Machine-learning estimates, not calculations

- C (space group Fd-3m), N substitutional neighboring an O substitutional: surrogate HSE06 binding energy ((N_C–O_C)[0] from N_C[0] + O_C[0], positive = bound) 3.74 eV
- alpha-quartz SiO2, Fe interstitial neighboring an O interstitial: estimated HSE06 binding energy (neutral pair from neutral constituents, positive = bound) 3.37 eV
- α-Al2O3 (space group R-3c), Be atom occupying an Al lattice site neighboring a Ca atom occupying an Al lattice site: ML-estimated HSE06 (remark: shallow levels aren't counted) acceptor ionization energy (0/−1) 1.47 eV
- 4H-SiC (space group P63mc), C on Si's site next to In on C's site: surrogate HSE06 binding energy ((C_Si–In_C)[+1] from C_Si[0] + In_C[+1], positive = bound) 2.23 eV
- ferroelectric orthorhombic HfO2, W atom occupying a Hf lattice site neighboring a Zr atom occupying a Hf lattice site: ML-HSE06 (remark: shallow levels aren't counted) (−1/−3) defect level above the top of the valence band 5.11 eV
- beta-Si3N4, Mn atom occupying a Si lattice site neighboring the vanadium interstitial: estimated HSE06 binding energy ((Mn_Si–vanadium_i)[−3] from Mn_Si[−2] + vanadium_i[−1], positive = bound) 0.49 eV
- HfZrO4 (space group Pc), Ba atom occupying a Hf lattice site neighboring a Na atom occupying a Hf lattice site, an ordered alloy: ML-HSE06 (remark: shallow levels aren't counted) acceptor ionization energy (0/−1) 1.01 eV
- β-Ga2O3, diffusion of Ga-site W via Ga vacancies, charge state -3: ML-r²SCAN migration barrier 2.61 eV
- wurtzite AlN (space group P6_3mc), N vacancy neighboring the N vacancy: ML-HSE06 (remark: shallow levels aren't counted) (+1/0) defect level above the top of the valence band 3.74 eV
- orthorhombic Si2N2O, Sn interstitial migration, charge state 0: ML-HSE06 migration barrier 0.82 eV
- hexagonal La2O3, As atom occupying an O lattice site neighboring the H interstitial: ML-estimated HSE06 binding energy ((As_O–H_i)[+8] from As_O[+7] + H_i[+1], positive = bound) -0.81 eV
- tetragonal ZrO2, N interstitial migration, charge state -1: ML-estimated r²SCAN migration barrier 1.11 eV